Provenance: each value below was estimated by a machine-learned model emulating the named method, and none was calculated or measured. Some random noise has been added.

Question: For Cr(110) on scheelite-type PbWO4(101) with 6.5 atoms of H per square nanometre trapped beneath the film (remark: this method failed a lab check: a work of adhesion's change between two substrates), what is the interfacial work of separation (both surfaces relaxed, impurity retained by the one that binds it more strongly) in surrogate r2SCAN+rVV10? Answer: 0.5 J/m2.
Surrogate r2SCAN puts the film-substrate work of separation (including relaxation, with the impurity remaining on the surface where it is more stable) for Al3Sc(111) on Ti-ended aluminium diboride-type TiB2(0001) with Si at a dose of 3.9e14 cm^-2 where the two meet (remark: not checked against measurements) at 3.1 J/m2.
Within surrogate HSE06, the neutral-pair binding energy for H occupying one O site with the Sb-on-Ga substitution as its nearest neighbour in Ga2O3 comes to 1.6 eV.
Going by surrogate HSE06, the binding energy for the nearest-neighbour pair of Zn on the Si sublattice and the Ni-on-Si substitution in 4H-SiC (remark: all defects neutral) should be about 0.67 eV.
Next is substitutional Se on the Si site at the interface of Zr5Ge3 on Si(001) (remark: an idealized interface), where surrogate r2SCAN puts the segregation energy (energy change on moving the dopant from inside the semiconductor to its most stable interface site) at -3.46 eV.
With surrogate r2SCAN+rVV10, the work of separation (relaxed, with the impurity staying on whichever surface gives the lower energy) for Al(001) in contact with B-ended aluminium diboride-type AlB2(0001) across an interface containing 9.7e14 atoms/cm² of H (remark: this method has passed no lab check, and failed one on pairs that react) is about 1.3 J/m².
Property: neutral-state binding energy; system: a pair of adjacent defects in polar orthorhombic HfO2 comprising the Bi_Hf substitutional defect and a vacancy on the O sublattice; surrogate HSE06 value: 2.0 eV.
For the trap binding energy (last interstitial only, all species neutral, positive if trapped) for an extra S atom between lattice sites trapped by a vacant site bordered by three Mg in substitutional positions in silicon, the surrogate HSE06 value is 4.7 eV.
The table lists the surrogate r2SCAN segregation energy (energy change on moving the dopant from inside the semiconductor to its most stable interface site) for Ga on a host lattice site located at the Ge(001)/Au boundary (remark: an idealized interface) as about -0.4 eV.
The surrogate HSE06 data give the total binding energy for a vacant site bordered by three In and one Bi in substitutional positions in Ge (Fd-3m) (remark: all defects neutral) as 4.3 eV.
The surrogate HSE06 value of the pair binding energy (neutral charge states, negative if unbound) for a complex of Ru substituting for Al and Be occupying one Al site at nearest-neighbour separation in α-Al2O3 is 1.18 eV.
